Throughout this document, values are a machine-learned model's estimates of what the named functional would produce, not calculations or measurements. Some random noise has been added.

Note that the surrogate r2SCAN relaxed work of separation for a layer of In(101) on a substrate of Mo-terminated CuAl2-structured Mo2B(001) with N at an areal density of 13.6 nm^-2 sandwiched between them (remark: not checked against measurements) is about 1.03 J/m^2.
Q: What is the surrogate r2SCAN relaxed interfacial work of separation for an interface holding Cr at 12.7 atoms per nm² between TiAl(101) and rutile-structured IrO2(100) (remark: not checked against measurements)? A: 2.9 J/m^2.
Note on an interface holding 2.9 S atoms per square nanometre between TiN(001) and anti-CdI2-structured Ta2C(01-11) (remark: not checked against measurements): work of separation after relaxation with surrogate r2SCAN is 0.1 J/m^2.
In the surrogate r2SCAN description of Ti-terminated tetragonal perovskite-structured PbTiO3(100) coated with Co(0001), with an amount of Mn equivalent to 0.58 ML at the boundary (remark: not checked against measurements), the work of separation (relaxed, with the impurity staying on whichever surface gives the lower energy) is 2.1 J/m^2.
Note that the surrogate r2SCAN+rVV10 work of adhesion (energy per area to part the interface into relaxed surfaces, leaving the impurity where the energy is lower) for the In(101)/rock salt-structured SrO(001) interface after the addition of 1/2 ML of Cr (remark: this method failed a lab check: a work of adhesion's change between two substrates) is 1.1 J/m^2.
In the surrogate r2SCAN+rVV10 description of the Au(111)/Pd-terminated delafossite-structured PdCoO2(0001) junction incorporating 10.4 atoms of N per square nanometre (remark: this method has passed no lab check, and failed one on pairs that react), the relaxed separation energy per unit area is 0.61 J/m^2.
For the relaxed work of separation (impurity left on the energetically preferred surface) of a layer of Ga(010) on a substrate of FeSi-structured CoSi(001) with C at a coverage of 0.62 ML sandwiched between them (remark: not checked against measurements), surrogate r2SCAN yields 1.47 J/m^2.
